| Crystal | Space group | Method | Remark | Highest-frequency Γ mode without LO–TO splitting [cm⁻¹] |
|---|---|---|---|---|
| Mg2Mn3CoCuBr14 | P1, No. 1 | ML-r²SCAN+U+rVV10 | without LO-TO splitting | 277 |
| Zr7MoO16 | I4122, No. 98 | ML-r²SCAN | without LO-TO splitting | 751 |
| Bi3Nb3TeO14 | R3, No. 146 | ML-r²SCAN | without LO-TO splitting | 882 |
| MgAl2Se4 | I-42m, No. 121 | ML-r²SCAN+rVV10 | without LO-TO splitting | 410 |
| K2CdTeS | P3m1, No. 156 | ML-r²SCAN+rVV10 | without LO-TO splitting | 249 |
| Nb2TlTe2I2Br6 | R-3m, No. 166 | ML-r²SCAN+rVV10 | without LO-TO splitting | 264 |
| SrGaBO4 | Pc, No. 7 | ML-r²SCANh | without LO-TO splitting | 1111 |
| K6ReSnO10 | P-1 | ML-r²SCAN0 | without LO-TO splitting | 871 |
| BiNiTe | P213, No. 198 | ML-r²SCAN | without LO-TO splitting | 178 |
| Ba3Ta4Ag6Sb2O21 | P1, No. 1 | ML-r²SCAN | without LO-TO splitting | 838 |
| SrMg2Sb2 | P-3m1 | ML-r²SCAN+rVV10 | without LO-TO splitting | 245 |
| Dy2Zn3CdIn6O16 | Pnma | ML-r²SCAN | without LO-TO splitting | 651 |
| Li2Ca2US6 | C2/m, No. 12 | ML-r²SCAN+rVV10 | without LO-TO splitting | 376 |
| Sr5Co10Si4Ge6 | C2/m | ML-r²SCAN | without LO-TO splitting | 397 |
| Hf6V3Se5 | C2/c, No. 15 | ML-r²SCAN | without LO-TO splitting | 299 |
| Li2MnF4 | P21/c, No. 14 | ML-r²SCAN | without LO-TO splitting | 533 |